Estimates, from a fitted model

ML-estimated total thermal conductivity [W/(cm K)]:
VSnTe3 | 0.0095
Tl2Zr2O7 | 0.0181
Sc0.93Yb0.07BO3 | 0.143
Cs5TlO4 | 0.0077
ScNiP | 0.068
CaPbO3 | 0.0277
CeLiTi2O6 | 0.0220
Na2ZrTeO6 | 0.0373
ZnFe2Se4 | 0.0358
Tl3BiS3 | 0.00402
Ho2NiO4 | 0.0304
Rb2YbLuF8 | 0.0190
CaNi(PbO3)2 (R-3) | 0.0336
EuMgSiS4 | 0.0156
RbBaInI6 | 0.00393
RuOS | 0.134
KCoSb (F-43m) | 0.0460
Rb2Na4Se3 | 0.0173
Zr0.89Y0.11O1.926 | 0.0272
Ti2H2O3 | 0.0344
Cu0.45Ag0.5InTe1.94Se0.06 | 0.0144
SrHf3P5 | 0.071
Ba3Al1.85Ga0.15As4 | 0.0108
Sr2Li3TaO6 | 0.0189